Approximate values from a learned model for real and hypothetical materials (not simulated directly)

Calculations on rhombohedral Sr2PCl in R-3m, rhombohedral (temperature: 300 K) with ML-r²SCAN+rVV10 yield a median free path (heat carriers) of 11.5 nm.